Formula  Symmetry  Case  Theory  Remark  Acceptor level (0/-) above E_v [eV]
Li9Mn10O20  P1  N on O's site  ML-r2SCAN with HSE06 band edges  further charges may be stable  1.39